Estimates, from a fitted model

For each compound: ML-estimated band gap [electronvolts]; ML-estimated average atomic volume [Å³/atom]; ML-estimated rigidity [GPa]; ML-estimated thermal expansion coefficient [10⁻⁶ K⁻¹]; ML-estimated θ_D [K]
EuMoS4Cl 1.4 24 16 17.0 211
CsBaInS3 3.4 32 12 19.3 175
KNbB2O6 (Pc) 4.1 13.0 31 15.4 413
BiTe0.92Pd0.08I 0.49 37 10 22.7 124
strontium magnesium tantalate (Sr3MgTa2O9) 4.5 12.8 90 8.7 453
As2Se0.75Te2.25 0.74 27 20 18.0 190
Sr3Lu2S6 3.2 25 32 11.4 271
NaCaH3 4.7 13.3 27 29.4 531